A fitted model's guesses for known or invented materials:

Calculations on monoclinic La2SiO5 (010) grown on zircon-type HfSiO4 (100) with ML-r²SCAN+rVV10 with HSE06 band edges yield a VBO (La2SiO5 − HfSiO4) of 0.93 eV.
Calculations on Fm-3m SrF2(111) on R-3m Ba3V2O8(0001) with ML-r²SCAN+rVV10 with HSE06 band edges yield a VBO (SrF2 − Ba3V2O8) of -3.04 eV.
With ML-r²SCAN+rVV10 with HSE06 band edges, we obtain for tetragonal Cu2WS4 (001) grown on orthorhombic Ag2O3 (110) a VBO (Cu2WS4 − Ag2O3) of 0.52 eV.
Calculations on hexagonal CdS (10-10) grown on cubic CdTe (100) with ML-r²SCAN+rVV10 with HSE06 band edges yield a VBO (CdS − CdTe) of -1.01 eV.
With ML-r²SCAN+rVV10 with HSE06 band edges, we obtain for cubic Ge (110) grown on trigonal Mg4Ta2O9 (0001) a VBO (Ge − Mg4Ta2O9) of 2.47 eV.
Calculations on cubic AlAs (100) grown on 4H SiC (0001)A with ML-r²SCAN+rVV10 with HSE06 band edges yield a VBO (AlAs − SiC) of 0.72 eV.
Calculations on R-3c AlF3(01-12) on P-4m2 AlInAs2(001) [zincblende (100)] with ML-r²SCAN+rVV10 with HSE06 band edges yield a VBO (AlF3 − AlInAs2) of -7.25 eV.
With ML-r²SCAN+rVV10 with HSE06 band edges, we obtain for rhombohedral GeTe (11-20) grown on cubic GaP (110), fit 2 a VBO (GeTe − GaP) of 0.79 eV.
Calculations on orthorhombic Rb2PtS2 (011) grown on trigonal TiS2 (0001) with ML-r²SCAN+rVV10 with HSE06 band edges yield a VBO (Rb2PtS2 − TiS2) of -0.19 eV.
With ML-r²SCAN+rVV10 with HSE06 band edges, we obtain for P42/nmc HfO2(101) on I-42d AgAlTe2(110) a VBO (HfO2 − AgAlTe2) of -3.47 eV.
With ML-r²SCAN+rVV10 with HSE06 band edges, we obtain for monoclinic TiS3 (001) grown on α-SeO2 (100) a VBO (TiS3 − SeO2) of 3.54 eV.
With ML-r²SCAN+rVV10 with HSE06 band edges, we obtain for cubic GaAs (110) grown on cubic spinel ZnAl2S4 (100), fit 2 a VBO (GaAs − ZnAl2S4) of 1.98 eV.
Calculations on P21/c Pb2O3(10-1) on F-43m TiCoSb(110) with ML-r²SCAN+rVV10 with HSE06 band edges yield a VBO (Pb2O3 − TiCoSb) of -1.05 eV.
With ML-r²SCAN+rVV10 with HSE06 band edges, we obtain for orthorhombic MgSiN2 (120) grown on chalcopyrite CuBS2 (103), fit 2 a VBO (MgSiN2 − CuBS2) of -1.12 eV.
Calculations on monoclinic InTaO4 (110) grown on orthorhombic SrV2O6 (101) with ML-r²SCAN+rVV10 with HSE06 band edges yield a VBO (InTaO4 − SrV2O6) of 0.31 eV.
With ML-r²SCAN+rVV10 with HSE06 band edges, we obtain for cubic CdF2 (111) grown on tetragonal Cu2CdSiTe4 (001) a VBO (CdF2 − Cu2CdSiTe4) of -4.52 eV.